Surrogate-model predictions

Compound & Functional & Remark & Work of separation [J/m²] \\
\hline
TeO$_{3}$ (01-12) grown on MgTe$_{2}$ (100) & ML-r2SCAN+rVV10 & - & 1.98 \\
TaSe$_{3}$ (10-1) grown on CaIn$_{2}$P$_{2}$ (0001) & ML-r2SCAN+rVV10 & this method failed a lab check: work of separation & 0.78 \\
Ti$_{2}$N (111) grown on WSe$_{2}$ (0001) & ML-r2SCAN+rVV10 & this method failed a lab check: work of separation & 1.22 \\
Ti (0001)/ZrSiO$_{4}$ (101) & ML-r2SCAN+rVV10 & this method failed a lab check: a work of adhesion's change between two substrates & 2.48 \\
BaNiO3(10-10) (P63/mmc) deposited on MgTi2O5(001) (Cmcm) & ML-r2SCAN+rVV10 & - & 0.91 \\
Tc (10-10) grown on BP (100) & ML-r2SCAN+rVV10 & this method failed a lab check: work of separation & 4.56 \\
YSi (111) grown on Ti$_{3}$Al (10-10) & ML-r2SCAN+rVV10 & - & 2.96 \\
ZrSe$_{3}$ (001) grown on NdAlO$_{3}$ (01-12) & ML-r2SCAN+rVV10 & - & 0.62 \\
PrHg (110) grown on ZrRh$_{3}$ (110) & ML-r2SCAN+rVV10 & - & 3.78 \\
TiRe (100) grown on RbNdS$_{2}$ (0001) & ML-r2SCAN+rVV10 & this method failed a lab check: work of separation & 0.48 \\
Ag (100) grown on VIr$_{3}$ (100) & ML-r2SCAN+rVV10 & - & 3.65 \\
Mo (110)/β-silicon nitride-structured Si$_{3}$N$_{4}$ (0001) & ML-r2SCAN+rVV10 & this method failed its lab check & 3.2 \\
P63/mmc PtSn(10-11) on I41/amd ZrSiO4(100) & ML-r2SCAN+rVV10 & this method failed a lab check: work of separation & 0.74 \\
Zn (0001)/LiYF$_{4}$ (101) & ML-r2SCAN+rVV10 & this method failed a lab check: a work of adhesion's change between two substrates & 0.3 \\
P-6m2 TaN(10-10) on P4/nmm LaCuOSe(102) & ML-r2SCAN+rVV10 & this method failed a lab check: work of separation & 1.23 \\
Pmmn Cu3Sn(100) on C2/m CoGe(100) & ML-r2SCAN+rVV10 & - & 2.49 \\
Ga (001) grown on AlSb (111)B & ML-r2SCAN+rVV10 & this method failed a lab check: work of separation & 1.31 \\
CuScO$_{2}$ (11-20) grown on PdSe (001) & ML-r2SCAN+rVV10 & - & 1.06 \\
TaN (10-11) (P-6m2) grown on SiTe$_{2}$ (0001) & ML-r2SCAN+rVV10 & - & 2.8 \\
NbGe$_{2}$ (0001) grown on PdCu$_{3}$ (100) & ML-r2SCAN+rVV10 & - & 3.29 \\
Ti$_{5}$Se$_{4}$ (100) grown on CuGaSe$_{2}$ (110) & ML-r2SCAN+rVV10 & this method failed a lab check: work of separation & 0.4 \\
Fe (110) grown on Mo$_{2}$N (100) & ML-r2SCAN+rVV10 & - & 4.08 \\
Al (111) grown on Ni (100) & ML-r2SCAN+rVV10 & - & 4.72 \\
MgGeO$_{3}$ (110) grown on tetragonal ZrO$_{2}$ (001) & ML-r2SCAN+rVV10 & - & 1.1 \\
CuBSe$_{2}$ (110) grown on MgBe$_{2}$N$_{2}$ (10-11) & ML-r2SCAN+rVV10 & - & 0.44 \\
ScPd$_{3}$ (111) grown on Pd (100) & ML-r2SCAN+rVV10 & - & 3.61 \\
MgTe$_{2}$O$_{5}$ (001) grown on BAs (110) & ML-r2SCAN+rVV10 & - & 0.31 \\
WC (10-11) grown on SnSe$_{2}$ (0001) & ML-r2SCAN+rVV10 & this method failed a lab check: work of separation & 2.49 \\
NdZn (100) grown on Nb$_{2}$C (100) & ML-r2SCAN+rVV10 & - & 3.25 \\
V$_{3}$Sb (100) grown on TiN (100) & ML-r2SCAN+rVV10 & - & 2.6 \\
CoSn$_{2}$ (101) grown on TaNi$_{2}$ (001) & ML-r2SCAN+rVV10 & - & 3.17 \\
LaPb$_{3}$ (100) grown on Ca$_{3}$SnO (110) & ML-r2SCAN+rVV10 & this method failed a lab check: work of separation & 1.02 \\